Properties predicted by machine learning for known or invented materials (not calculations):

## ML arsenene on a Sc(101̄0) electrode
ML-r2SCAN+rVV10 results
work of separation without relaxation: 5.82 J m-2

## ML SnSe₂ on a CuZn(110) electrode
ML-r2SCAN+rVV10 results
work of separation without relaxation: 3.77 J m-2

## ML WSSe (S side down) on a Ti₂CCl₂ electrode
ML-r2SCAN+rVV10 results
work of separation without relaxation: 0.29 J m-2

## monolayer arsenene on Ga(010)
ML-r2SCAN+rVV10 results
work of separation without relaxation: 0.92 J m-2

## ML MoTe₂ on an IrO₂(110) electrode
ML-r2SCAN+rVV10 results
work of separation without relaxation: 0.55 J m-2

## monolayer BiOCl on ZrSiSe
ML-r2SCAN+rVV10 results
work of separation without relaxation: 0.22 J m-2

## ML PdSe₂ on a Cu(111) electrode
ML-r2SCAN+rVV10 results
work of separation without relaxation: 1.87 J m-2

## ML GeS on a TiN(110) electrode
ML-r2SCAN+rVV10 results
work of separation without relaxation: 3.38 J m-2

## ML PbI₂ on a PdTe₂ electrode
ML-r2SCAN+rVV10 results
work of separation without relaxation: 0.20 J m-2

## ML ZrS₃ on a HfTe₂ electrode
ML-r2SCAN+rVV10 results
work of separation without relaxation: 0.26 J m-2

## ML SnS on a RhTe₂ electrode
ML-r2SCAN+rVV10 results
work of separation without relaxation: 0.40 J m-2

## ML α-In₂Se₃ (tetrahedral In down) on an IrO₂(110) electrode
ML-r2SCAN+rVV10 results
work of separation without relaxation: 1.08 J m-2